Estimates, from a fitted model

Columns: ML-estimated fundamental gap [eV]; ML-estimated formation enthalpy [eV/atom]; ML-estimated thermal conductivity [W/(m K)]; ML-estimated high-frequency relative permittivity; ML-estimated melting temperature [K]
InP₀.₇Sb₀.₃ | 0.82, -0.27, 8.7, 11.2, 1065
barium hafnium selenide Ba₃Hf₂Se₇ | 1.05, -1.93, 0.71, 7.5, 1747
Eu2S3 | 1.69, -2.18, 1.92, 7.9, 1834
La2FeBO6 | 2.29, -3.08, 3.93, 4.55, 1876
VGeS3 | 1.08, -0.78, 3.44, 8.3, 1243
HBrO3 | 5.10, -0.25, 1.47, 3.22, 366
Ca1 Hg1 Se1 Te1 | 1.32, -1.06, 0.61, 8.4, 1159
Ca3 Li2 O12 Se4 | 5.19, -1.99, 1.77, 2.99, 1053
Ag2 Al2 Ge1 Se6 | 2.25, -0.63, 0.50, 6.4, 1088
K₂In₃Cu₀.₉₈Au₀.₀₂Se₆ | 1.61, -0.86, 0.80, 5.5, 1027
Ga₀.₆Sb₁.₄O₃ | 3.32, -1.67, 2.21, 4.35, 1088
cesium cadmium sulfide Cs₂Cd₃S₄ (#72) | 3.19, -1.03, 0.93, 4.47, 1274
Ba1 Br3 O9 Pd1 | 2.35, -0.60, 1.51, 3.38, 661
scandium tantalate (ScTaO₄) | 5.13, -3.52, 5.1, 4.56, 2316
cesium gold fluoride CsAuF₃ | 2.04, -1.83, 1.01, 4.82, 799
praseodymium strontium iron oxide Pr₂SrFe₂O₇ | 2.14, -2.88, 3.63, 5.1, 1950
Cl1 Dy1 Mo1 O4 | 3.22, -2.66, 3.07, 3.66, 1567
zirconium titanium mercury sulfide ZrTi₂HgS₇ | 0.89, -1.29, 0.88, 10.1, 1333
zinc silver tin sulfide Zn₃Ag₂Sn₂S₈ | 2.05, -0.62, 1.18, 6.0, 1200
B3 Ba1 O6 Rb1 | 5.39, -2.79, 2.01, 2.58, 1184
cadmium mercury selenide Cd₀.₇₆Hg₀.₂₄Se | 0.94, -0.60, 1.62, 7.3, 1341
NaAl0.9Sc0.1O2 | 5.89, -2.95, 3.74, 2.44, 1687
Ta0.5Hf0.53N0.47O1.5 | 2.24, -2.94, 3.50, 5.7, 2303
InAs₀.₁₇Sb₀.₈₃ | 0.12, -0.16, 5.5, 14.7, 852